Estimates from a network trained on simulations for materials that may not exist.

Task: estimate the ML-r2SCAN+rVV10 result for monoclinic LiZnInS3 in Cm (remark: without LO-TO splitting).
Answer: highest zone-center phonon 406 cm-1

Q: What does ML-HSE06 give for tetragonal Gd2BeB2O7 in P-421m (remark: without LO-TO splitting)?
A: The highest zone-center phonon is 1184 cm-1.

Q: What does ML-r2SCAN give for tetragonal SrGaInS4 in P4/nbm (remark: without LO-TO splitting)?
A: The highest zone-center phonon is 388 cm-1.

Task: estimate the ML-r2SCAN+U+rVV10 result for monoclinic Fe(H2PO4)2·2H2O in P21/c (remark: without LO-TO splitting).
Answer: highest zone-center phonon 3477 cm-1

Task: estimate the ML-r2SCAN+U result for monoclinic BiGe3Cr4O12 in Cc (remark: without LO-TO splitting).
Answer: highest zone-center phonon 785 cm-1

Task: estimate the ML-r2SCAN+U+rVV10 result for rhombohedral Na3U4O12 in R-3 (remark: without LO-TO splitting).
Answer: highest zone-center phonon 781 cm-1

Q: What does ML-r2SCAN0 give for monoclinic AcNbO4 in C2/c (remark: without LO-TO splitting)?
A: The highest zone-center phonon is 840 cm-1.

Task: estimate the ML-r2SCAN+U result for orthorhombic Ce2U2Fe3Ge2O18 in Pna21 (remark: without LO-TO splitting).
Answer: highest zone-center phonon 824 cm-1

Task: estimate the ML-r2SCAN+rVV10 result for C21H17ClFN3O2 in P1 (remark: without LO-TO splitting).
Answer: highest zone-center phonon 3184 cm-1

Task: estimate the ML-r2SCAN result for cubic RhAu3 in Pm-3m (remark: without LO-TO splitting).
Answer: highest zone-center phonon 179 cm-1

Task: estimate the ML-r2SCAN+U+rVV10 result for orthorhombic KLuCl4 in Pnna (remark: without LO-TO splitting).
Answer: highest zone-center phonon 292 cm-1

Q: What does ML-r2SCAN+rVV10 give for hexagonal lanthanum iodide (LaI3) in P63/m (remark: without LO-TO splitting)?
A: The highest zone-center phonon is 136 cm-1.

Q: What does ML-HSE06 give for hexagonal Sr2Hf7O16 in P63/mmc (remark: without LO-TO splitting)?
A: The highest zone-center phonon is 813 cm-1.

Q: What does ML-r2SCAN give for triclinic Al2Ga2B4As7N in P-1 (remark: without LO-TO splitting)?
A: The highest zone-center phonon is 1060 cm-1.

Q: What does ML-r2SCAN+U give for monoclinic MgNiO2 in P21/m (remark: without LO-TO splitting)?
A: The highest zone-center phonon is 564 cm-1.

Q: What does ML-r2SCAN+rVV10 give for orthorhombic K2CoS2 in Ibam (remark: without LO-TO splitting)?
A: The highest zone-center phonon is 315 cm-1.

Task: estimate the ML-r2SCAN result for orthorhombic silver oxide (Ag2O) in Cmcm (remark: without LO-TO splitting).
Answer: highest zone-center phonon 499 cm-1

Q: What does ML-r2SCAN give for Sr2ZnSi2OS6 in P-421m (remark: without LO-TO splitting)?
A: The highest zone-center phonon is 873 cm-1.

Task: estimate the ML-r2SCAN result for Li2MgF4 in R-3m (remark: without LO-TO splitting).
Answer: highest zone-center phonon 582 cm-1

Task: estimate the ML-r2SCAN+U result for orthorhombic Ca2ZnTe3 in Immm (remark: without LO-TO splitting).
Answer: highest zone-center phonon 189 cm-1

Task: estimate the ML-r2SCAN result for Ca2Ag2IrO6 in C2/m (remark: without LO-TO splitting).
Answer: highest zone-center phonon 686 cm-1

Q: What does ML-r2SCAN+U give for Cr3InO5F2 in P-1 (remark: without LO-TO splitting)?
A: The highest zone-center phonon is 708 cm-1.

Task: estimate the ML-r2SCAN result for Sr5Si2N6 in C2/c (remark: without LO-TO splitting).
Answer: highest zone-center phonon 857 cm-1

Task: estimate the ML-r2SCAN result for orthorhombic LiAs3O8 in Cmmm (remark: without LO-TO splitting).
Answer: highest zone-center phonon 891 cm-1